ML estimates for possibly hypothetical materials (not first-principles results)

amorphous Sn61Si29In10 oxide by ML-r2SCAN (remark: a learned potential made the glass) => static dielectric constant 11